# Neural-network predictions for real and hypothetical materials (not first-principles results)

With ML-HSE06+D3, we obtain for Bi₄Te₃Se₃ (#160) a predicted E_g^dir of 0.61 eV. Calculations on Sn₂O(SeO₄) (#12) with ML-r²SCAN+U yield a predicted E_g^dir of 2.63 eV. With ML-r2SCAN meta-GGA, we obtain for Na₂Ca₄HfSi₂O₇F₈ (#2) a predicted E_g^dir of 5.78 eV. Calculations on Zn2MnPbO6 (Pc) with ML-r²SCAN+U+rVV10 yield a predicted E_g^dir of 1.28 eV. Calculations on Ba₂Sr₄Br₃O₃F₃ (#67) with ML-r²SCAN+rVV10 yield a predicted E_g^dir of 3.90 eV. Calculations on ScIn3Se6 (P21/m) with ML-HSE06 hybrid DFT yield a predicted E_g^dir of 1.16 eV. With ML-HSE06 hybrid DFT, we obtain for AgCaBeGaS₄ (#7) a predicted E_g^dir of 3.64 eV. Calculations on CF3NF3InGe2Cl6 (P1) with ML-HSE06 hybrid DFT yield a predicted E_g^dir of 4.76 eV. Calculations on Tl2EuH2Cl2 (P222) with ML-r²SCAN+rVV10 yield a predicted E_g^dir of 0.47 eV. Calculations on ErFe₃H₄I₆Cl₂ (#7) with ML-r²SCAN+rVV10 (remark: 4f levels left out) yield a predicted E_g^dir of 0.84 eV. With ML-r²SCAN+rVV10, we obtain for C₁₁H₁₁N₃S₂ (#2) a predicted E_g^dir of 2.53 eV. With ML-HSE06 hybrid DFT, we obtain for C12H11Br2CuN3 (P21212) a predicted E_g^dir of 3.12 eV. With ML-HSE06 hybrid DFT, we obtain for Li₇O₈ (#225) a predicted E_g^dir of 2.62 eV. Calculations on Au2ZrS3 (R3) with ML-r²SCAN+rVV10 yield a predicted E_g^dir of 1.36 eV. Calculations on GaSiO₂(AsO₄) (#5) with ML-HSE06 hybrid DFT yield a predicted E_g^dir of 5.90 eV. Calculations on Mg₃V₂O₈ (#146) with ML-GW (G₀W₀@r²SCAN) yield a predicted E_g^dir of 5.91 eV. With ML-r²SCAN+U, we obtain for Cs₂LaScO₄ (#10) a predicted E_g^dir of 2.93 eV. Calculations on NaAu₃₁S₁₆ (#166) with ML-r2SCAN meta-GGA yield a predicted E_g^dir of 1.96 eV. With ML-HSE06 hybrid DFT, we obtain for Ge₃H₇N₄Br (#15) a predicted E_g^dir of 4.06 eV. With ML-HSE06 hybrid DFT, we obtain for Na₂ZrCl₆ (#136) a predicted E_g^dir of 4.92 eV. Calculations on CdInAlTe4 (I-4) with ML-r²SCAN+rVV10 yield a predicted E_g^dir of 1.68 eV. With ML-HSE06 hybrid DFT, we obtain for Rh₂WO₆ (#162) a predicted E_g^dir of 1.92 eV. With ML-HSE06 hybrid DFT, we obtain for SrNd₂Mo₄O₁₆ (#15) (remark: 4f levels left out) a predicted E_g^dir of 4.90 eV. Calculations on BaZn2Sb2 (Pnma) with ML-HSE06+D3 yield a predicted E_g^dir of 0.32 eV. Calculations on Na₄PoO₄ (#2) with ML-HSE06 hybrid DFT yield a predicted E_g^dir of 3.19 eV. Calculations on Li₃Al₄O₁₂ (#1) with ML-HSE06 hybrid DFT yield a predicted E_g^dir of 3.88 eV. With ML-r2SCAN meta-GGA, we obtain for Y₂ZrO₅ (#2) a predicted E_g^dir of 4.56 eV. With ML-HSEsol, we obtain for Cd₂Zn₅I₁₂ (#11) a predicted E_g^dir of 3.07 eV. Calculations on Li₂Ca₆Ge₄O₁₅ (#36) with ML-r²SCAN0 yield a predicted E_g^dir of 6.38 eV. With ML-HSE06 hybrid DFT, we obtain for C₁₀H₁₂Br₂P₄ (#14) a predicted E_g^dir of 3.92 eV. With ML-r²SCAN+rVV10, we obtain for Fe₂SH₂ (#63) a predicted E_g^dir of 0.64 eV. Calculations on CaHoTl₂Cu₅Se₇ (#8) with ML-HSE06 hybrid DFT (remark: 4f levels left out) yield a predicted E_g^dir of 1.70 eV.